Within ML-r²SCAN, Ag2 Cu1 N6 O12 Pb1 (space group #15) is found to have a F_vib including zero-point energy at 600 K of -67 meV per atom.

Ca3YRhO6 (space group R-3c) was studied in ML-r²SCAN+U, where its F_vib including zero-point energy at 600 K equals -61 meV per atom.

Within ML-r²SCAN+rVV10, Al2 Ga1 K1 P4 Sn1 (space group #160) is found to have a F_vib including zero-point energy at 600 K of -112 meV per atom.

MgAl2SnN4 (space group I-42m) was studied in ML-r²SCAN, where its F_vib including zero-point energy at 600 K equals 5 meV per atom.

MgAlH5 (space group C2221) was studied in ML-r²SCAN, where its F_vib including zero-point energy at 600 K equals 108 meV per atom.

Within ML-r²SCAN, calcium phosphide (space group #167) is found to have a F_vib including zero-point energy at 600 K of -135 meV per atom.

Cl1 H2 O2 Y1 (space group #62) was studied in ML-r²SCAN, where its F_vib including zero-point energy at 600 K equals 38 meV per atom.

Sn3 Y5 (space group #140) was studied in ML-r²SCAN, where its F_vib including zero-point energy at 600 K equals -212 meV per atom.